{"compound": "C5H4O4N2", "space_group": "P21", "method": "ML-r2SCAN+rVV10", "formation energy per atom [eV atom⁻¹]": -0.30}
{"compound": "triclinic InMg₂O₆W", "space_group": "P1", "method": "ML-r2SCAN+U and HSE06", "ε_inf": 4.27}
{"compound": "crystalline MoAlC₂ on an a-ZrO₂ substrate, with 2 O/nm² at the interface", "method": "ML-r2SCAN meta-GGA", "remark": "a learned potential made the glass; this method failed a lab check", "effective gate work function φm,eff [eV]": 3.80}
{"compound": "AgScO₂(112̄0) with a NbFeSb(110) overlayer, fit 2", "method": "ML-r2SCAN+rVV10 with HSE06 band edges", "valence-band edge of NbFeSb above that of AgScO₂ [eV]": 1.92}
{"compound": "amorphous Zn1O0.86N0.1 on Si", "method": "ML-r2SCAN with hybrid band edges", "remark": "a learned potential made the glass; this method failed a lab check", "conduction-band edge of Zn₁O₀.₈₆N₀.₁ above that of Si [eV]": -0.90}
{"compound": "TaN(101̄0) [P6̄m2]/AlGaN₂(010) [wurtzite (10-10)] stack", "method": "ML-r2SCAN+rVV10 with HSE06 band edges", "remark": "this method failed a lab check", "n-type barrier height [eV]": 2.13}
{"compound": "hexagonal NbPt₂", "space_group": "P6/mmm", "method": "ML-r2SCAN meta-GGA", "electron-phonon resistivity at 300 K [micro-ohm cm]": 13.6}
{"compound": "Ni(001) on Ta₃N₅(011)", "method": "ML-r2SCAN+rVV10", "remark": "this method failed a lab check", "work of separation (WoS) [J/m²]": 2.35}
{"compound": "tetragonal BeP₂Sn", "space_group": "I4̄2d", "system": "Cr substituting for Sn (Cr_Sn)", "method": "ML-r2SCAN with HSE06 band edges", "remark": "further charges may be stable", "acceptor level (-/0) above Ev [eV]": 0.85}
{"compound": "Ca2VGaO5", "space_group": "Ima2", "system": "Ga and V on each other's sites, charge: 0", "method": "ML-r2SCAN+U", "antisite pair formation energy (nearby sites) [eV]": 0.80}
{"compound": "monoclinic In₆S₇ (hexaindium heptasulfide)", "space_group": "P2₁/m", "system": "Br substituting for S (Br_S)", "method": "ML-r2SCAN with HSE06 band edges", "remark": "further charges may be stable", "donor level (0/+) above Ev [eV]": 0.72}
{"compound": "cubic La₃O₁₂Sc₂Y₃", "space_group": "Ia3̄d", "method": "ML-r2SCAN+U", "G-modulus [GPa]": 58}
{"compound": "Im-3m Mo(110) on Fm-3m SrS(100)", "method": "ML-r2SCAN+rVV10 with HSE06 band edges", "remark": "this method failed a lab check", "n-type barrier height [eV]": 0.36}
{"compound": "InP/Hg₀.₃₇₅Zn₀.₁₈₇₅Cd₀.₃₁₂₅Mg₀.₁₂₅Se interface on InP(001)", "method": "ML-HSE06 with spin–orbit coupling", "remark": "this method failed a lab check", "conduction-band edge of Hg₀.₃₇₅Zn₀.₁₈₇₅Cd₀.₃₁₂₅Mg₀.₁₂₅Se above that of InP [eV]": -0.52}
{"compound": "tetragonal CCuGa₂", "space_group": "P4̄m2", "method": "ML-r2SCAN meta-GGA", "G-modulus [GPa]": 62}
{"compound": "triclinic Ge₂Ni₅SiZn₁₀", "space_group": "P1", "method": "ML-r2SCAN meta-GGA", "predicted electronic band gap [eV]": 0.00}
{"compound": "NbAs(103)/cubic GaN(110) stack", "method": "ML-r2SCAN+rVV10 with HSE06 band edges", "remark": "this method failed a lab check", "n-type barrier height [eV]": 0.91}
{"compound": "monoclinic Al₂Co₂₈S₇Te₂₄", "space_group": "Cm", "method": "ML-r2SCAN+rVV10", "αV/3 at 300 K [×10⁻⁶ K⁻¹]": 10.7}
{"compound": "Al–Si–O–N glass (27.7 at.% Al, 13.7 at.% Si, 38.1 at.% O and 20.5 at.% N)", "method": "ML-r2SCAN+rVV10", "remark": "a learned potential made the glass", "formation energy per atom (E_form) [eV atom⁻¹]": -2.41}
{"compound": "cubic Br₆Fr₂GdK", "space_group": "Fm3̄m", "method": "ML-r2SCAN+rVV10", "effective mass of holes [m_e]": 2.44}
{"compound": "amorphous Mg30Ta26Ge26Al18 oxide", "method": "an ML model of a learned potential", "density [g/cm³]": 4.75}
{"compound": "monoclinic Ag₂In₂Se₃Te", "space_group": "C2", "system": "I substituting for Se (I_Se)", "method": "ML-HSE06 hybrid DFT", "remark": "further charges may be stable", "donor level (0/+) above Ev [eV]": 0.93}
{"compound": "Sc7C2O6", "space_group": "R-3m", "system": "(10-11) surface", "method": "ML-r2SCAN meta-GGA", "work function [eV]": 2.94}
{"compound": "ML MoSe₂ supported on HfN(100)", "method": "ML-r2SCAN+rVV10 with HSE06 band edges", "remark": "this method failed a lab check", "n-type barrier height [eV]": 0.45}
{"compound": "C10H8FN3O2Mg", "space_group": "P-1", "method": "ML-r2SCAN+rVV10", "effective mass of holes [m_e]": 9.6}
{"compound": "monoclinic Al₃BRh₆ (001)", "space_group": "P2₁/m", "method": "ML-r2SCAN meta-GGA", "surface energy [J/m²]": 2.14}
{"compound": "Sc3CoC4 on InAlP2(110)", "method": "ML-r2SCAN meta-GGA", "interfacial energy γ [J/m²]": -0.09}
{"compound": "tetragonal Ga₄N₄U", "space_group": "I4/m", "method": "ML-r2SCAN meta-GGA", "formation energy per atom [eV atom⁻¹]": -0.64}
{"compound": "NiGe on top of AlN(0001)", "method": "ML-r2SCAN with HSE06 band edges", "remark": "this method failed a lab check", "n-type barrier height [eV]": 2.59}
{"compound": "Ca4Y6O12(O2)", "space_group": "Cmc21", "system": "(110) surface", "method": "ML-r2SCAN meta-GGA", "surface energy [J/m²]": 1.01}
{"compound": "monoclinic Cs₂O₁₂Pu₃Sc", "space_group": "C2/m", "method": "ML-r2SCAN+U", "predicted electronic band gap [eV]": 1.11}
{"compound": "amorphous As36Sb10Se40Si14", "method": "ML-HSE06 hybrid DFT", "remark": "a learned potential made the glass", "predicted bandgap without tail states [eV]": 2.09}